Output of a DFT surrogate:

Antisite vanadium on the yttrium sublattice in Y₃VGeS₇ (P6₃) (at the chemical potential limit most favorable to the defect) was studied in ML-r2SCAN with HSE06 band edges (remark: further charges may be stable), where its defect formation energy at the valence band maximum (q = 0) equals 1.19 eV.
Within ML-r2SCAN+rVV10 with HSE06 band edges, the Se_Al defect in AgAlSe₂ (P3m1) (at the chemical potential limit most favorable to the defect) (remark: further charges may be stable) is found to have a defect formation energy at the valence band maximum (q = 0) of 1.63 eV.
The Br_Te defect in YSb₃Te₆ (R-3m) (at the chemical potential limit most favorable to the defect) was studied in ML-r2SCAN+rVV10 with HSE06 band edges (remark: further charges may be stable), where its defect formation energy at the valence band maximum (q = 0) equals 1.00 eV.
Within ML-r2SCAN+rVV10 with HSE06 band edges, Li on Cd's site in CdSe (F-43m) (in the growth that favours it most) (remark: further charges may be stable) is found to have a defect formation energy at the valence band maximum (q = 0) of 1.05 eV.
Within ML-r2SCAN with HSE06 band edges, the Hᵢ defect in Cu₂HgGeS₄ (I-42m) (at the chemical potential limit most favorable to the defect) (remark: further charges may be stable) is found to have a defect formation energy at the valence band maximum (q = 0) of 1.84 eV.
Within ML-r2SCAN with HSE06 band edges, the V_S defect in LiHg₂GaS₄ (I-42m) (at the chemical potential limit most favorable to the defect) (remark: further charges may be stable) is found to have a defect formation energy at the valence band maximum (q = 0) of 1.43 eV.
Within ML-r2SCAN with HSE06 band edges, Nb on Zr's site in CaZr2TeO8 (Cmmm) (in the growth that favours it most) (remark: further charges may be stable) is found to have a defect formation energy at the valence band maximum (q = 0) of 1.69 eV.
The C_Sb defect in AgGeSbO₅ (C2/c) (at the chemical potential limit most favorable to the defect) was studied in ML-r2SCAN with HSE06 band edges (remark: further charges may be stable), where its defect formation energy at the valence band maximum (q = 0) equals 3.20 eV.
Within ML-r2SCAN+rVV10 with HSE06 band edges, the F_Se defect in InSe (R3m) (at the chemical potential limit most favorable to the defect) (remark: further charges may be stable) is found to have a defect formation energy at the valence band maximum (q = 0) of 1.49 eV.
Within ML-r2SCAN+rVV10 with HSE06 band edges, the As_Ge defect in GeS₂ (I4₁/acd) (at the chemical potential limit most favorable to the defect) (remark: further charges may be stable) is found to have a defect formation energy at the valence band maximum (q = 0) of 1.21 eV.
Within ML-r2SCAN with HSE06 band edges, the Hᵢ defect in ZnHfO₃ (R3c) (at the chemical potential limit most favorable to the defect) (remark: further charges may be stable) is found to have a defect formation energy at the valence band maximum (q = 0) of 2.88 eV.
Within ML-r2SCAN with HSE06 band edges, Zn on Ge's site in GeO2 (P42/mnm) (in the growth that favours it most) (remark: further charges may be stable) is found to have a defect formation energy at the valence band maximum (q = 0) of 4.40 eV.